Estimates from a network trained on simulations for possibly hypothetical materials (not calculations).

- crystalline Hf3ScN4 gate electrode on a-Al2O3: ML-DFT-r2SCAN (remark: a learned potential made the glass; this method failed a lab check) effective work function 4.91 eV
- hexagonal intermetallic Sc3Ir2Mg3 in P-62m, hexagonal: ML-DFT-r2SCAN formation energy -0.58 eV/atom
- amorphous 63.2SiO2-33.2BaO-3.6Al2O3 (mol%): ML-r²SCAN+rVV10 (remark: a learned potential made the glass) formation energy -3.15 eV/atom
- Hg0.1875Zn0.6875Cd0.125Se/AlAsP (43.75% P) interface on In0.0625Ga0.9375As(110): ML-HSE06 + SOC (remark: this method failed a lab check) electron barrier from the first layer into the second 0.52 eV
- Ba(110)/SnO2(110): ML-r²SCAN+rVV10 with HSE06 band edges electron barrier -0.73 eV
- hexagonal intermetallic PaCo8Hg in P63/m, hexagonal: ML-DFT-r2SCAN bulk modulus 150 GPa
- Fm-3m GeTe(110) on R-3m RbLaO2(10-14): ML-r²SCAN+rVV10 (remark: this method failed a lab check) work of separation 0.59 J/m²
- rhombohedral Cu2TaSeBr7 in R-3c, rhombohedral: ML-r²SCAN+rVV10 shear modulus 8.5 GPa
- Si0.9375Sn0.0625/GaAs on Si0.75Ge0.25(001): ML-HSE06 + SOC (remark: this method failed a lab check) hole barrier from the first layer into the second -0.24 eV
- SrBi2O6 in P-31m: ML-r²SCAN, without spin-orbit coupling, over all directions electron effective mass 0.41 m_e
- monolayer PbI2 in contact with TaC(100): ML-r²SCAN+rVV10 unrelaxed work of separation 0.36 J/m²
- stack of two HfNBr monolayers: ML-r²SCAN+rVV10 (remark: this method failed a lab check) work of separation 0.254 J/m²
- triclinic C3H12NInO8P2 (010) surface in P-1, triclinic, from the bulk band edges: ML-DFT-HSE06 ionization potential 7.79 eV
- monoclinic MgC2I2 in C2/m, monoclinic: ML-r²SCAN+rVV10 hole mass 0.92 m_e
- amorphous SiO2/HfO2 with a mixed-oxide dipole layer (75% Cs, 25% Nb): ML-DFT-r2SCAN (remark: a learned potential made the glass; this method failed a lab check; the HfO2 is largely crystalline) threshold shift -1.732 V
- orthorhombic intermetallic Mg14NbIn6 in Imm2, orthorhombic: ML-DFT-r2SCAN resistivity at 300 K 35.3 μΩ cm